Estimates for ideal, clean interfaces

| crystal | theory | remark | work of separation W_sep [J m-2] |
|---|---|---|---|
| tetragonal Hf₂Ge(211)/ε-Cu₁₅Si₄(110) interface | ML-predicted r2SCAN+rVV10 | - | 3.41 |
| tetragonal Ta₂B(001)/TaN(112̄0) (P6̄2m) interface | ML-predicted r2SCAN+rVV10 | - | 4.94 |
| cubic RuAl(110)/orthorhombic SrNbO₃(010) interface | ML-predicted r2SCAN+rVV10 | - | 3.14 |
| Pd(111) on top of polar orthorhombic hafnia-structured HfO₂(100) | ML-predicted r2SCAN+rVV10 | this method failed a lab check: a work of adhesion's change between two substrates | 1.32 |
| cubic Fe(110)/tetragonal SnO₂(100) interface | ML-predicted r2SCAN+rVV10 | this method failed a lab check: work of separation | 2.99 |
| tetragonal Mo₃B₂(100)/orthorhombic CaH₂(011) interface | ML-predicted r2SCAN+rVV10 | this method failed a lab check: work of separation | 2.64 |
| tetragonal MnPd(001)/cubic RbAu(100) interface | ML-predicted r2SCAN+rVV10 | this method failed a lab check: work of separation | 1.56 |
| SiO₂(101) (P4₁2₁2)/palmierite-type Ba₃V₂O₈(0001) interface | ML-predicted r2SCAN+rVV10 | - | 1.02 |